Surrogate-model predictions

[estimated DFT-HSE06] 2H-molybdenum disulfide (P63/mmc), In–Na defect pair (In(Mo)–Na(Mo)): association energy (positive if bound) for Fermi energy at the conduction band edge = -1.34 eV
[ML-estimated DFT-HSE06] aluminum nitride (AlN), Y–Be defect pair (Y(Al)–Be(i)): association energy (positive if bound) for neutral defects = 0.46 eV
[surrogate DFT-HSE06] wurtzite beryllium oxide, C–W defect pair (C(Be)–W(Be)): association energy (positive if bound) for Fermi energy at the conduction band edge = -0.09 eV
[ML-DFT-HSE06] IGZO (InGaZnO4) (P2/m), Hf–Sn defect pair (Hf(Zn)–Sn(In)), an ordered alloy: association energy (positive if bound) for neutral defects = -0.5 eV